Neural-network predictions for known or invented materials:

BaAl2Ga2O7 in Pm, #6 | ML-r²SCAN | volume 14.0 Å³/atom
Sr4Cr2MoWO16 in P2/c | ML-r²SCAN | volume 14.3 Å³/atom
Ce3Sb3Te4Se2S3 in P-1, #2 | ML-HSE06+D3 | volume 27.5 Å³/atom
PbBe2BPO7 in Pc, #7 | ML-r²SCAN | volume 10.4 Å³/atom
PrPdZn in P-62m | ML-r²SCAN | volume 21.0 Å³/atom
Tl12Ag3InI16 in Im-3m, #229 | ML-r²SCAN+rVV10 | volume 38.7 Å³/atom
SmAu2Al2 in P4/nmm | ML-r²SCAN | volume 19.8 Å³/atom
Ni2HfO4 in P1, #1 | ML-r²SCAN+U | volume 10.8 Å³/atom
W2Te9 in C2/c, #15 | ML-r²SCAN+rVV10 | volume 32.1 Å³/atom
Ta4Ir4Sn3Sb in P-43m | ML-r²SCAN | volume 20.1 Å³/atom
La2OsNb2 in C2/m | ML-r²SCAN | volume 24.6 Å³/atom
Zr2Pd9Ge in I-4m2 | ML-r²SCAN | volume 15.6 Å³/atom